Task: estimate the ML-r2SCAN+rVV10 result for the Bi (0001)/O-ended PdCoO2 (0001) interface (remark: this method failed a lab check).
Answer: interfacial work of separation 1.49 J m-2

Q: What does ML-r2SCAN+rVV10 give for the Li (110)/rutile-structured TiO2 (101) interface (remark: this method failed a lab check)?
A: The interfacial work of separation is 2.05 J m-2.

Task: estimate the ML-r2SCAN+rVV10 result for the Mg (0001)/ZnF2 (100) interface (remark: this method failed a lab check).
Answer: interfacial work of separation 1.50 J m-2

Q: What does ML-r2SCAN+rVV10 give for Ag(111) on YAlO3(001) (orthorhombic perovskite structure) (remark: this method failed a lab check)?
A: The interfacial work of separation is 0.86 J m-2.

Task: estimate the ML-r2SCAN+rVV10 result for the Pt3Sn (111)/VC (001) interface (remark: this method failed a lab check).
Answer: interfacial work of separation 2.19 J m-2

Task: estimate the ML-r2SCAN+rVV10 result for Os(0001) on LiYF4(112) (scheelite structure) (remark: this method failed a lab check).
Answer: interfacial work of separation 0.59 J m-2

Q: What does ML-r2SCAN+rVV10 give for the Ag (001)/Li3PO4 (010) interface (remark: this method failed a lab check)?
A: The interfacial work of separation is 0.50 J m-2.

Task: estimate the ML-r2SCAN+rVV10 result for the V (110)/Li3PO4 (010) interface (remark: this method failed a lab check).
Answer: interfacial work of separation 0.86 J m-2

Task: estimate the ML-r2SCAN+rVV10 result for the CuZn (110)/Li3PO4 (110) interface (remark: this method failed a lab check).
Answer: interfacial work of separation 0.43 J m-2

Q: What does ML-r2SCAN+rVV10 give for AgMg(110) on SiO2(110) (rutile structure) (remark: this method failed a lab check)?
A: The interfacial work of separation is 1.26 J m-2.

Q: What does ML-r2SCAN+rVV10 give for the Al (001)/PbWO4 (001) interface (remark: this method failed a lab check)?
A: The interfacial work of separation is 0.70 J m-2.

Task: estimate the ML-r2SCAN+rVV10 result for Pb(001) on HfSiO4(100) (zircon structure) (remark: this method failed a lab check).
Answer: interfacial work of separation 0.42 J m-2

Task: estimate the ML-r2SCAN+rVV10 result for the La (111)/SnO2 (100) interface (remark: this method failed a lab check).
Answer: interfacial work of separation 3.98 J m-2

Q: What does ML-r2SCAN+rVV10 give for the Ca (001)/LaAlO3 (10−10) interface (remark: this method failed a lab check)?
A: The interfacial work of separation is 1.17 J m-2.

Q: What does ML-r2SCAN+rVV10 give for Pt(111) on MoB(112) (α-MoB structure) (remark: this method failed a lab check)?
A: The interfacial work of separation is 4.41 J m-2.

Q: What does ML-r2SCAN+rVV10 give for the Mg (0001)/CoO-ended PtCoO2 (01−11) interface (remark: this method failed a lab check)?
A: The interfacial work of separation is 3.24 J m-2.

Task: estimate the ML-r2SCAN+rVV10 result for the Ni (001)/Sn-ended Ti2SnC (0001) interface (remark: this method failed a lab check).
Answer: interfacial work of separation 3.57 J m-2

Q: What does ML-r2SCAN+rVV10 give for the CoAl (110)/SrHfO3 (001) interface (remark: this method failed a lab check)?
A: The interfacial work of separation is 1.53 J m-2.

Task: estimate the ML-r2SCAN+rVV10 result for Ru(0001) on YAlO3(100) (orthorhombic perovskite structure) (remark: this method failed a lab check).
Answer: interfacial work of separation 1.57 J m-2

Q: What does ML-r2SCAN+rVV10 give for the Ba (110)/Ti-ended Ti5Si3 (0001) interface (remark: this method failed a lab check)?
A: The interfacial work of separation is 1.60 J m-2.

Q: What does ML-r2SCAN+rVV10 give for the Pb (111)/corundum-structured In2O3 (11−20) interface (remark: this method failed a lab check)?
A: The interfacial work of separation is 0.82 J m-2.

Q: What does ML-r2SCAN+rVV10 give for the Hf (0001)/TaSi2 (0001) interface (remark: this method failed a lab check)?
A: The interfacial work of separation is 4.56 J m-2.

Q: What does ML-r2SCAN+rVV10 give for the AgMg (110)/SrMoO4 (112) interface (remark: this method failed a lab check)?
A: The interfacial work of separation is 0.82 J m-2.

Task: estimate the ML-r2SCAN+rVV10 result for the Co (0001)/Mo2C (111) interface (remark: this method failed a lab check).
Answer: interfacial work of separation 3.70 J m-2